# Values estimated by a neural network for real and hypothetical materials (not calculations)

With ML-r2SCAN+rVV10, we obtain for CuS2(100) (Pa-3) on PtSn(10-10) (P63/mmc) (remark: this method failed a lab check) a work of separation of 0.92 J/m². Calculations on Al1 Co9 Sn2 (space group P4/mmm, #123) with ML-r²SCAN yield a shear modulus of 70 GPa. With ML-r2SCAN+rVV10 with HSE06 band edges, we obtain for the interface between Tl(0001) and β-gallia-type Ga2O3(010) an electron barrier of 1.15 eV. Calculations on an Au interstitial defect in Ba1 O11 Ti5 (space group P21/c, #14) with an ML model of the study of a defect (r2SCAN, against HSE06's band edges) (remark: further charges may be stable) yield a defect's formation energy in mid-gap, under the growth that favours it of 2.48 eV.